Learned estimates of DFT results:

With ML-r2SCAN with HSE06 band edges, we obtain for Br on Se's site in BaAuGaSe3 [Pccn] (remark: further charges may be stable) a (0/1+) defect level above the top of the valence band of 1.5 eV.
Calculations on Pm on the Hg site in HgBaSe2 [Pmn21, No. 31] with ML-r2SCAN with HSE06 band edges (remark: further charges may be stable; 4f levels left out) yield a (0/1+) defect level above the top of the valence band of 1.4 eV.